formula & symmetry & system & theory & remark & result \\
\hline
MnTiTe$_3$ bilayer & - & - & ML-r2SCAN+rVV10 & this method failed a lab check & interfacial work of separation 0.337 J/m² \\
amorphous Al$_2$O$_3$-GeO$_2$-ZrO$_2$ (35.2 mol% GeO$_2$ and 4.8 mol% ZrO$_2$, balance Al$_2$O$_3$) & - & - & ML-r2SCAN+rVV10 & a learned potential made the glass & gravimetric density 3.68 g cm⁻³ \\
RbV$_5$Te$_8$ & C2/m & - & ML-HSE06 & - & predicted band gap 0.00 eV \\
TiSn$_3$F$_{16}$ & Fdd2 & point defect V$_{F}$ & ML-DD-RSH-CAM & further charges may be stable & donor level (0/+1) above E$_v$ 7.51 eV \\
Sc3ZnGa6Co9 & Immm & - & ML-r2SCAN & - & predicted band gap 0.00 eV \\
Tl2VCl5 & P4/mmm & - & ML-r2SCAN+U+rVV10 & - & predicted band gap 1.39 eV \\
Sn (101)/ML PdSe$_2$ & - & - & ML-r2SCAN+rVV10 with HSE06 band edges & this method failed a lab check & barrier height Φ$_{Bn}$ 0.69 eV \\
Rb4MoS5 & P21 & - & ML-GW (G0W0@HSE06) & - & predicted band gap 2.00 eV \\
ZrSn3O8 & P-421m & - & ML-r2SCAN+U & without LO-TO splitting & highest phonon wavenumber at q = 0 (without LO–TO splitting) 774 1/cm \\
BaIr$_2$GaP & P31m & (11-20) face & ML-r2SCAN & - & adsorption energy E$_{ads}$ of C at the r2SCAN level 2.40 eV \\
Cu$_2$CdGeSe$_4$ (copper cadmium germanium selenide) & I-42m & point defect Cd$_{Cu}$ & ML-r2SCAN with HSE06 band edges & further charges may be stable & donor level (0/+1) above E$_v$ 0.85 eV \\
MgTiGaGePt$_4$ & R-3m & - & ML-PBEsol & - & intrinsic resistivity at 300 K 46.1 micro-ohm cm \\
Sc$_6$Fe$_{16}$Ga$_7$Si & Fm-3m & (111) face & ML-r2SCAN & - & adsorption energy E$_{ads}$ of H at the r2SCAN level -1.04 eV \\
K$_3$AuO (110) with a Ba$_3$P$_{14}$ (10-1) overlayer & - & - & ML-r2SCAN+rVV10 with HSE06 band edges & - & E$_v$(Ba$_3$P$_{14}$) - E$_v$(K$_3$AuO) -0.92 eV \\
Ba2AgGaS4 & P21/m & - & ML-r2SCAN & - & effective mass (holes) 0.83 m₀ \\
SiSeS & C2/m & point defect N$_{Se}$, under the most favorable growth conditions for the defect & ML-r2SCAN+rVV10 with HSE06 band edges & further charges may be stable & formation energy with the Fermi level at midgap 2.34 eV \\
amorphous Si$_{0.81}$Al$_{0.19}$O$_{1.905}$ & - & - & ML-HSE06 & a learned potential made the glass & predicted band gap E$_g$ including band-tail states 6.12 eV \\
BaKrF8 & P422 & F vacancy, in the growth that favours it most & ML-r2SCAN with HSE06 band edges & further charges may be stable & formation energy with the Fermi level at midgap 0.86 eV \\
CaCu$_2$As$_3$F$_{15}$ & Cmce & (001) face, from the bulk band edges & ML-HSE06 & - & ionization potential 7.59 eV \\
YCuIn & P-62m & point defect V$_{Y}^{0}$, μ_Y at the Y-rich limit & ML-r2SCAN & - & defect formation energy 3.09 eV \\
Mg (0001)/ML WSSe (S side down) & - & - & ML-r2SCAN+rVV10 & - & W$_{ad}$ (unrelaxed) 0.53 J/m² \\
CeH2CAs2O6 & C2/m, monoclinic & - & ML-r2SCAN+U & without LO-TO splitting & highest phonon wavenumber at q = 0 (without LO–TO splitting) 3466 1/cm \\
junction between InAlP (In fraction 0.0625) and Ge, coherently strained to (001)-oriented GaAs & - & - & ML-HSE06+SOC & this method failed a lab check & E$_c$(Ge) - E$_c$(In$_{0.0625}$Al$_{0.9375}$P) 0.34 eV \\
amorphous SiO2/HfO2 with an oxide layer of 50% Ac and 50% Sn & - & - & ML-r2SCAN & a learned potential made the glass; this method failed a lab check; the HfO2 is largely crystalline & threshold-voltage change (ΔV$_{TH}$) -0.401 V \\
Ge$_3$SeS$_2$ & C2/m & (201) face & ML-r2SCAN+rVV10 & - & ionization potential 4.58 eV \\
Ti$_8$Ta$_{17}$W$_7$ & Fm-3m & (311) face & ML-r2SCAN & - & surface energy γ 2.73 J/m² \\
amorphous As$_6$Ge$_{13}$Se$_{19}$Te$_{62}$ & - & - & ML-r2SCAN+D3 & a learned potential made the glass & predicted bandgap without tail states 1.07 eV \\
Rh solute in Cu at 500 K & - & - & ML-r2SCAN & - & segregation free energy at grain boundaries (ΔF$_{seg}$) -0.13 eV \\
Pt (001) on TiO$_2$ (101) (anatase structure) & - & - & ML-r2SCAN+rVV10 & this method failed a lab check & ideal work of separation (W$_{sep}$) 1.01 J/m² \\
FeSe$_2$ (001) covered by NbSe$_2$ (0001) & - & - & ML-r2SCAN+rVV10 & this method failed a lab check & separation work 0.58 J/m² \\
amorphous La$_2$O$_3$-ZrO$_2$-MgO-HfO$_2$ (29.1 mol% MgO, 21.2 mol% La$_2$O$_3$ and 12.1 mol% HfO$_2$, balance ZrO$_2$) & - & - & ML-r2SCAN & a learned potential made the glass & static relative permittivity 21.9 \\
TaNi$_2$SbTe$_2$ & P4/n & - & ML-r2SCAN+rVV10 & - & ΔE$_f$ -0.28 eV/atom \\